Compound & Symmetry & Functional & Estimated volumetric deformation potential of the energy gap [eV] \\
\hline
cubic Sc3Ag3SnS9 & P2_13, cubic & ML-r²SCAN & 0.44 \\
Mg2LaAsO6 & Fm-3m & ML-r²SCAN & -7.34 \\
orthorhombic CaSbO2I & Cmcm, orthorhombic & ML-r²SCAN & -0.80 \\
orthorhombic Ca2HgAsP & Cmc2_1, orthorhombic & ML-r²SCAN & -2.72 \\
triclinic Bi2CoSnO6 & P-1, triclinic & ML-r2SCAN+U & 1.33 \\
triclinic Ca7Mn(O2)8 & P1, triclinic & ML-r²SCAN & 1.04 \\
rhombohedral BaGe2O4 & R-3, rhombohedral & ML-r²SCAN & 1.31 \\
Zn2(BO3)(OH) & P21 & ML-r²SCAN & -1.41 \\
orthorhombic Gd2SnO5 & Pbam, orthorhombic & ML-r²SCAN & -4.40 \\
rhombohedral Mg3V2O8 & R-3m, rhombohedral & ML-r²SCAN & -0.74 \\
triclinic BaV8O21 & P-1, triclinic & ML-r2SCAN+rVV10 & -0.47 \\
orthorhombic FeBS3 & Pnma, orthorhombic & ML-r2SCAN+U & 0.65 \\
monoclinic Ca2Zn2As3 & C2/m, monoclinic & ML-r²SCAN & -0.33 \\
orthorhombic Ti2As4PSe6O10 & P2_12_12, orthorhombic & ML-r2SCAN+rVV10 & 1.30 \\
Ba2VFe2B4O13 & Fm-3m & ML-r2SCAN+U & 0.01 \\
Y3InVS7 & P63 & ML-r²SCAN & 0.36 \\
orthorhombic ZnPtSiO4 & Pnma, orthorhombic & ML-r2SCAN+U & -1.03 \\
LiFeCr2O8 & Pmc21 & ML-r2SCAN+U & 0.55 \\
rhombohedral ScPd3F15 & R-3c, rhombohedral & ML-r²SCAN & -1.19 \\
Si2ON2 & Cmc21 & ML-r²SCAN & -8.37 \\
triclinic YAsS4 & P-1, triclinic & ML-r2SCAN+rVV10 & 2.15 \\
triclinic C6H6BrFeNO3 & P-1, triclinic & ML-r2SCAN+rVV10 & 0.10 \\
triclinic Ni2Mn3Ti(AsO4)6 & P1, triclinic & ML-r2SCAN+U & -0.01 \\
tetragonal SrNa2F8 & I-4, tetragonal & ML-r²SCAN & 0.53 \\
orthorhombic Cu2SeO4 & Pbca, orthorhombic & ML-r2SCAN+U & 0.36 \\
triclinic C5H6N6S4 & P-1, triclinic & ML-r2SCAN+rVV10 & 1.42 \\
orthorhombic (H3O)Cl & Pnma, orthorhombic & ML-r2SCAN+rVV10 & -1.45 \\
Cu6ZrWS8 & F-43m & ML-r²SCAN & 0.40 \\
Ba2CaSnS5 & I41/acd & ML-r²SCAN & -0.37 \\
monoclinic Y2MoN4 & P2_1/c, monoclinic & ML-r²SCAN & 0.65 \\
orthorhombic Sr2ZrP4 & Fdd2, orthorhombic & ML-r2SCAN+rVV10 & 0.75 \\
monoclinic K2GeP2Se8S7 & C2/c, monoclinic & ML-r2SCAN+rVV10 & 0.87 \\